# Machine-learning estimates for known or invented materials

Crystal; Space group; Case; Functional; Remark; Result
AuIn2(111)–monolayer SnSe2 interface; -; -; ML-r2SCAN+rVV10; -; unrelaxed W_sep 0.83 J m⁻²
hexagonal CaYLiAs2; P6_3mc, #186; (11-20) slab; ML-r²SCAN; -; valence band maximum below the vacuum level 4.07 eV
tetragonal RbZn2AlSe4; I-42m, #121; Vac_Rb defect, at the allowed chemical potentials that minimize its formation energy; ML-r2SCAN with HSE06 band edges; further charges may be stable; ΔH_f (E_F = E_VBM + E_g/2) 0.06 eV
hexagonal BeNiAl4O8; P6_3mc, #186; -; ML-r2SCAN+U; -; E_f -3.03 eV/atom